Estimates from a network trained on simulations:

crystal & symmetry & functional & electron band mass [m_e] \\
\hline
ScMnTl5Sb4Te4Se7 & R3, #146 & ML-r2SCAN+rVV10 & 0.4 \\
Tb2TiO5 & Pmm2 & ML-r2SCAN meta-GGA & 2.4 \\
Ra3Sr(C2O4)4 & P1, #1 & ML-r2SCAN meta-GGA & 7 \\
Sc2CuAgF12 & Pm, #6 & ML-r2SCAN+U & 4 \\
C15H13Cl4NO4 & P-1, #2 & ML-r2SCAN+rVV10 & 9 \\
K3Ba2UO6 & C2/m & ML-r2SCAN+U & 2.7 \\
chromium tantalate (CrTaO4) & P2/m, #10 & ML-r2SCAN meta-GGA & 1.0 \\
ScTaSi2O8 & I-4m2, #119 & ML-r2SCAN meta-GGA & 2.7 \\
LaNpN3 & Pnma, #62 & ML-r2SCAN meta-GGA & 1.4 \\
Ca4In6PoO12 & I-43m, #217 & ML-r2SCAN meta-GGA & 0.3 \\
Ba2NiMo3O12 & R-3m, #166 & ML-r2SCAN+U & 4 \\
BaSrTe2O7 & Ama2, #40 & ML-r2SCAN meta-GGA & 1.0 \\
AcInO3 & Pnma, #62 & ML-r2SCAN meta-GGA & 0.4 \\
CsHo3S5 & Ama2, #40 & ML-r2SCAN+rVV10 & 0.6 \\
LaAgGe2Se4 & P2/m, #10 & ML-r2SCAN+rVV10 & 0.3 \\
SrSc2F8 & C2, #5 & ML-r2SCAN meta-GGA & 14 \\
Rb8HI3Cl4 & Cm, #8 & ML-r2SCAN+rVV10 & 0.6 \\
Lu2Nb4O9 & I4/mmm, #139 & ML-r2SCAN+U & 2.0 \\
Si18H14IN3 & P-1, #2 & ML-r2SCAN+rVV10 & 1.6 \\
aluminum orthoborate (AlBO3) & P-1, #2 & ML-r2SCAN meta-GGA & 0.7 \\
Cs2KOsO6 & P-1, #2 & ML-r2SCAN meta-GGA & 9 \\
manganese(III) carbonate (Mn2(CO3)3) & P1, #1 & ML-r2SCAN+U & 4 \\
IrI2 & Pnna, #52 & ML-r2SCAN meta-GGA & 1.5 \\
CaCu3O4 & P2/m, #10 & ML-r2SCAN+U & 2.5 \\
CsVSF3 & Pbam, #55 & ML-r2SCAN+U & 12 \\
Mn2CrSbO6 & R32, #155 & ML-r2SCAN+U & 0.5 \\
YVO3 & Pnma, #62 & ML-r2SCAN+U & 4 \\
Mg5O4(SmO4)2 & C2 & ML-r2SCAN+U & 3 \\
GdBiO3 & R-3, #148 & ML-r2SCAN meta-GGA & 0.8 \\
C10H8P4F4 & P-1, #2 & ML-r2SCAN+rVV10 & 3 \\
Ba4Sr9Cd3Te12S4 & P3121, #152 & ML-r2SCAN+rVV10 & 0.4 \\
Ga2Te2Se & Cc, #9 & ML-r2SCAN+rVV10 & 0.3 \\